{"formula": "In0.45Sn0.39Al0.16O1.7 glass", "xc": "ML-r2SCAN+rVV10", "remark": "a learned potential made the glass", "Young's modulus [GPa]": 121}
{"formula": "C0.7O0.19Si0.11 glass (mass density 1.977 g cm⁻³)", "xc": "ML-r2SCAN+rVV10", "remark": "a learned potential made the glass", "Young's modulus [GPa]": 132}
{"formula": "In0.8Mg0.2Ox glass", "xc": "ML-r2SCAN+rVV10", "remark": "a learned potential made the glass", "Young's modulus [GPa]": 112}
{"formula": "Si0.43Ge0.38Ca0.19O1.81 glass", "xc": "ML-r2SCAN+rVV10", "remark": "a learned potential made the glass", "Young's modulus [GPa]": 61}
{"formula": "zirconium strontium silicon oxynitride glass (Zr0.58Sr0.34Si0.08O1.356N0.203)", "xc": "ML-r2SCAN+rVV10", "remark": "a learned potential made the glass", "Young's modulus [GPa]": 93}
{"formula": "silicon aluminum calcium oxynitride glass (Si0.81Al0.14Ca0.05O0.465N0.944)", "xc": "ML-r2SCAN+rVV10", "remark": "a learned potential made the glass", "Young's modulus [GPa]": 190}
{"formula": "amorphous Zn48In29Fe23 oxide", "xc": "ML-r2SCAN+rVV10", "remark": "a learned potential made the glass", "Young's modulus [GPa]": 98}
{"formula": "In0.61Sn0.3Mg0.09O1.6 glass", "xc": "ML-r2SCAN+rVV10", "remark": "a learned potential made the glass", "Young's modulus [GPa]": 115}
{"formula": "amorphous Ge42In20Se20Te18", "xc": "ML-r2SCAN+rVV10", "remark": "a learned potential made the glass", "Young's modulus [GPa]": 39.9}
{"formula": "Sn0.61Al0.29Li0.1O1.7 glass", "xc": "ML-r2SCAN+rVV10", "remark": "a learned potential made the glass", "Young's modulus [GPa]": 136}
{"formula": "melt-quenched amorphous tin silicon gallium aluminum oxide (Si/(Sn+Si+Ga+Al) = 0.31, Ga/(Sn+Si+Ga+Al) = 0.19, Al/(Sn+Si+Ga+Al) = 0.06)", "xc": "ML-r2SCAN+rVV10", "remark": "a learned potential made the glass", "Young's modulus [GPa]": 98}
{"formula": "Zn0.44Sn0.38Ga0.13In0.05O1.47 glass", "xc": "ML-r2SCAN+rVV10", "remark": "a learned potential made the glass", "Young's modulus [GPa]": 114}
{"formula": "non-crystalline Fe0.84P0.14Co0.02", "xc": "ML-DFT (r2SCAN)", "remark": "a learned potential made the glass; the modulus is about 15% above a fully relaxed glass's", "Young's modulus [GPa]": 146}
{"formula": "amorphous Ge39Ti33Al28 oxide", "xc": "ML-r2SCAN+rVV10", "remark": "a learned potential made the glass", "Young's modulus [GPa]": 92}
{"formula": "Y0.6Zr0.25Al0.15O1.63 glass", "xc": "ML-r2SCAN+rVV10", "remark": "a learned potential made the glass", "Young's modulus [GPa]": 123}
{"formula": "Ta0.72Sr0.22Y0.06O2.11 glass", "xc": "ML-r2SCAN+rVV10", "remark": "a learned potential made the glass", "Young's modulus [GPa]": 81}
{"formula": "gallium-tellurium glass (25 at.% Ga and 75 at.% Te)", "xc": "ML-r2SCAN+rVV10", "remark": "a learned potential made the glass", "Young's modulus [GPa]": 22.9}
{"formula": "Zr0.61Ga0.3Ta0.09O1.9 glass", "xc": "ML-r2SCAN+rVV10", "remark": "a learned potential made the glass", "Young's modulus [GPa]": 128}
{"formula": "silicon-carbon glass (53 at.% Si and 47 at.% C, mass density 1.715 g cm⁻³)", "xc": "ML-r2SCAN+rVV10", "remark": "a learned potential made the glass", "Young's modulus [GPa]": 92}
{"formula": "Ta0.69N0.18Si0.13 glass (mass density 3.011 g cm⁻³)", "xc": "ML-r2SCAN+rVV10", "remark": "a learned potential made the glass", "Young's modulus [GPa]": 314}
{"formula": "amorphous Si37N63 at 2.911 g/cm³", "xc": "ML-r2SCAN+rVV10", "remark": "a learned potential made the glass", "Young's modulus [GPa]": 311}
{"formula": "Zr0.89Mg0.09La0.02Ox glass", "xc": "ML-r2SCAN+rVV10", "remark": "a learned potential made the glass", "Young's modulus [GPa]": 138}
{"formula": "amorphous Ta64Hf36 oxynitride with 65% N", "xc": "ML-r2SCAN+rVV10", "remark": "a learned potential made the glass", "Young's modulus [GPa]": 158}
{"formula": "non-crystalline Cu0.59V0.19B0.15Ga0.07", "xc": "ML-DFT (r2SCAN)", "remark": "a learned potential made the glass; the modulus is about 15% above a fully relaxed glass's", "Young's modulus [GPa]": 113}